formula; symmetry; system; theory; result
V3Cu4; Cmme, orthorhombic; -; ML-DFT (PBEsol); formation energy from the elements 0.0 eV per atom
TlO(OH); P21/c, monoclinic; (013) slab; ML-r2SCAN+rVV10; ionization potential (IP) 6.7 eV
Al2Au6B; P4/mmm, tetragonal; -; ML-revTPSS; formation energy from the elements -0.1 eV per atom
YbOsB4; Pbam; (101) surface; ML-DFT (r2SCAN); work function Φ 3.6 eV